In place of calculations or measurements, all entries below give a machine-learned model's estimate of what the named method would yield. Some random noise has been added.

If you need the film-substrate work of separation (including relaxation, with the impurity remaining on the surface where it is more stable) for the Cr(110)/rock salt-type KCl(110) interface after the addition of 12.7 atoms of O per square nanometre (remark: not checked against measurements), ML-predicted r2SCAN gives 0.29 J/m2.
In ML-predicted r2SCAN+rVV10, the relaxed work of separation (cost per unit area of detaching the film, with the impurity on the more favourable face) associated with Ir(111) on Pt-ended delafossite-type PtCoO2(0001) with 6.3 S atoms per square nanometre trapped beneath the film (remark: this method has passed no lab check, and failed one on pairs that react) is about 2.3 J/m².
Turning to Mo(110)/TaN-ended ε-Fe2N-type Ta2N(11-21) with 13.7 atoms of Ti per square nanometre between film and substrate (remark: not checked against measurements), the ML-predicted r2SCAN separation energy per unit area (after relaxation, impurity kept on the side that minimizes the energy) amounts to 4.29 J/m2.
For an overlayer of Co(0001) on CrB-type VB(111) with 8.6 Cl atoms per square nanometre at the buried interface (remark: not checked against measurements), the relaxed separation work (lower of the values for leaving the impurity on the film or on the substrate) expected from ML-predicted r2SCAN is about 0.32 J/m².
